ML-r2SCAN predicts that Fe2PtIn [Immm] has a predicted electronic band gap of 0.00 eV.

ML-r2SCAN predicts that MnGa2Se3S [P1] has a clamped-ion permittivity ε_∞ computed with the r2SCAN functional of 6.20.